Machine-learned estimates follow: all values approximate what the named method would give, and none is a calculation or measurement. Some random noise has been added.

As for a defect pair of As incorporated on the Si sublattice and an interstitial F atom in 3C-SiC (#216), the binding energy (positive if they attract) (between neutral defects) with ML-HSE06 comes out at 2.43 eV.
Checked the ML-r2SCAN+rVV10 relaxed work of separation (cost per unit area of detaching the film, with the impurity on the more favourable face) for the Ag(111)/B-terminated CuAl2-type W2B(001) junction incorporating 7.6e14 atoms/cm² of C (remark: this method has passed no lab check, and failed one on pairs that react) and got 1.8 J m-2.
If ML-r2SCAN is used for the interface between Rh(111) and rutile-type IrO2(101) containing a sheet density of 4.1e14 B atoms per cm² (remark: not checked against measurements), the resulting relaxed work of separation (cost per unit area of detaching the film, with the impurity on the more favourable face) is 2.1 J m-2.
In the case of Al at an interstitial site attached to the Se3V complex in Si-I, the neutral-interstitial binding energy from ML-HSE06 is 2.2 eV.
Turning to the $\mathrm{Ba_{Ga}}$–$\mathrm{Au_{Ga}}$ center in GaAs, the ML-HSE06 binding energy (positive if they attract) (between neutral defects) amounts to 0.98 eV.
Density functional theory with ML-r2SCAN puts the segregation energy (minimum dopant energy over interface sites minus its energy within the semiconductor) for an interface between RhGa and Si(001) containing N on a host lattice site (remark: an idealized interface) at about -3.2 eV.
The ML-r2SCAN+rVV10 result for the film-substrate work of separation (including relaxation, with the impurity remaining on the surface where it is more stable) of Bi(0001) on C49-type HfSi2(111) with 14.0 atoms/nm² of F where the two meet (remark: this method has passed no lab check, and failed one on pairs that react) is 0.5 J m-2.
The value we adopt for the ML-r2SCAN interface segregation energy (referenced to the dopant inside the semiconductor, negative if the best interface site attracts it) of the Nb interstitial in the interfacial region of RhO2/SiGe(001) (remark: an idealized interface) is -3.7 eV.
Result for the Zr5Ge3/SiGe(110) heterointerface hosting one Ti atom in an interstitial position (remark: an idealized interface), ML-r2SCAN level, dopant segregation energy (positive if the dopant prefers the semiconductor interior to every interface site): -1.7 eV.
Next is the Co interstitial in the interfacial region of Tl/Si(001) (remark: an idealized interface), where ML-r2SCAN puts the segregation energy (minimum dopant energy over interface sites minus its energy within the semiconductor) at about -1.3 eV.
For the AgMg(110)/aluminium diboride-type ScB2(10-11) interface after the addition of 2.4 atoms/nm² of O (remark: this method has passed no lab check, and failed one on pairs that react), the ML-r2SCAN+rVV10 work of separation (relaxed separated slabs minus the joined interface, per unit area, with the impurity on its preferred side) is 1.6 J m-2.
The ML-r2SCAN data give the work of adhesion (energy per area to part the interface into relaxed surfaces, leaving the impurity where the energy is lower) for AgMg(110)/rutile-type IrO2(100) with H at a coverage of 1.00 ML between film and substrate (remark: not checked against measurements) as 1.8 J m-2.
With ML-HSE06, the binding energy Eb (positive means attraction) for neutral pair from neutral constituents for the iron–selenium complex (Fe_Ge–Se_Si) in zinc blende Si0.5Ge0.5 (an ordered alloy) is about 1.7 eV.
ML-HSE06 predicts the pair binding energy for neutral pair from neutral constituents (> 0 is attractive) for a complex of a copper dopant on a germanium site and a nickel dopant on a germanium site in zinc-blende SiGe (an ordered alloy) to be -0.1 eV.
With ML-r2SCAN, the relaxed adhesion energy (work per area to split the interface, minimized over which surface keeps the impurity) for ZrO2(110) (polar orthorhombic hafnia type) coated with Au(111), with O at 0.90 monolayer coverage at the boundary (remark: not checked against measurements) is 0.5 J m-2.
In ML-r2SCAN, the segregation energy (negative when the best interface site is more stable than a site inside the semiconductor) associated with a single Ga atom replacing Ge where Nb meets Ge(111) (remark: an idealized interface) is about -0.4 eV.
